Na$_2$CaPuF$_8$ (sodium calcium plutonium fluoride) (I$\bar{4}$m2, No. 119) / ML-r²SCAN / electron effective mass in the ab plane: 30 m0
Ba$_4$ZrAs$_4$ (barium zirconium arsenide) (P4$_2$/nmc, No. 137) / ML-r2SCAN+rVV10 / electron effective mass in the ab plane: 0.71 m0
Sr$_2$LiNSe (P4/mmm, No. 123) / ML-r²SCAN / electron effective mass in the ab plane: 0.32 m0
Li$_2$Na$_2$TeSe (P4mm, No. 99) / ML-r2SCAN+rVV10 / electron effective mass in the ab plane: 0.268 m0
LaHS (P6$_3$/mmc, No. 194) / ML-r²SCAN / electron effective mass in the ab plane: 0.46 m0
CsMgAs (cesium magnesium arsenide) (P4/nmm, No. 129) / ML-r²SCAN / electron effective mass in the ab plane: 0.264 m0
BaTlSeCl (R$\bar{3}$m, No. 166) / ML-r2SCAN+rVV10 / electron effective mass in the ab plane: 0.49 m0
Mn3TiO8 (P63mc) / ML-r2SCAN+U / electron effective mass in the ab plane: 2.35 m0
PdNa$_5$O$_2$I (P4/mmm, No. 123) / ML-r2SCAN+rVV10 / electron effective mass in the ab plane: 0.97 m0
K$_6$Po$_2$O (P$\bar{3}$m1, No. 164) / ML-r2SCAN+rVV10 / electron effective mass in the ab plane: 0.241 m0
Cs$_2$GeSi (I$\bar{4}$c2, No. 120) / ML-r²SCAN / electron effective mass in the ab plane: 0.94 m0
SrMg$_{30}$CoO$_{32}$ (strontium magnesium cobalt oxide) (P4/mmm, No. 123) / ML-r2SCAN+U / electron effective mass in the ab plane: 27.8 m0
Mg$_4$SnSi (magnesium tin silicide) (P4/mmm, No. 123) / ML-r²SCAN / electron effective mass in the ab plane: 0.242 m0
ZnSc2GeO6 (R3) / ML-r2SCAN+U / electron effective mass in the ab plane: 0.53 m0
Li$_2$ReF$_6$ (lithium rhenium fluoride) (P4$_2$/mnm, No. 136) / ML-r²SCAN / electron effective mass in the ab plane: 20.3 m0
YAg$_2$DyO$_4$ (yttrium silver dysprosium oxide) (P$\bar{3}$m1, No. 164) / ML-r²SCAN / electron effective mass in the ab plane: 0.64 m0
YTl$_2$SbSe$_4$ (I$\bar{4}$2m, No. 121) / ML-r2SCAN+rVV10 / electron effective mass in the ab plane: 0.35 m0
La$_3$AsS$_3$ (R3c, No. 161) / ML-r²SCAN / electron effective mass in the ab plane: 0.70 m0
NpTeO6 (R-3) / ML-r²SCAN / electron effective mass in the ab plane: 1.38 m0
MnOsBr$_6$ (manganese osmium bromide) (P$\bar{3}$1m, No. 162) / ML-r2SCAN+U+rVV10 / electron effective mass in the ab plane: 7.1 m0
MgSr$_3$SiO$_6$ (R$\bar{3}$c, No. 167) / ML-r²SCAN / electron effective mass in the ab plane: 0.50 m0
Tl$_2$Si$_4$O$_9$ (P6$_3$/m, No. 176) / ML-r2SCAN+rVV10 / electron effective mass in the ab plane: 0.96 m0
AgInGeS4 (I-4) / ML-r2SCAN+rVV10 / electron effective mass in the ab plane: 0.254 m0